a-(SiO2)0.789(Al2O3)0.143(ZnO)0.069 / ML-r2SCAN+rVV10 (remark: a learned potential made the glass) / density: 2.5 g/cm^3